# Output of a DFT surrogate (not first-principles results)

ML-r²SCAN+rVV10 predicts that the In (101)–single-layer WSSe (Se side down) interface has a Wad (unrelaxed) of 0.4 J m⁻². ML-r²SCAN+rVV10 gives the TiN (110)–single-layer GaS interface a Wad (unrelaxed) of 1.9 J m⁻². ML-r²SCAN+rVV10 gives the NiSi2 (110)–single-layer PtS2 interface a Wad (unrelaxed) of 0.5 J m⁻². ML-r²SCAN+rVV10 predicts that the ZrC (100)–single-layer PbI2 interface has a Wad (unrelaxed) of 0.3 J m⁻². ML-r²SCAN+rVV10 gives the Al (100)–single-layer MoSi2N4 interface a Wad (unrelaxed) of 0.3 J m⁻². ML-r²SCAN+rVV10 predicts that the Cd (10-10)–single-layer GaTe interface has a Wad (unrelaxed) of 0.3 J m⁻². ML-r²SCAN+rVV10 gives monolayer HfSe2 on Zn(10-10) a Wad (unrelaxed) of 0.4 J m⁻². ML-r²SCAN+rVV10 gives the Ag (110)–single-layer WSe2 interface a Wad (unrelaxed) of 0.7 J m⁻².